Rough figures, taken from calculations and perturbed at random

| compound | case | functional | remark | E(+4/+2) − E_VBM [eV] |
|---|---|---|---|---|
| polar orthorhombic HfO2 | nitrogen substituting for oxygen beside lanthanum in place of one hafnium atom | approximate HSE06 | La_Hf–N_O(+4) has rearranged away from the named sites; La_Hf–N_O(+4) may not be converged | 1.34 |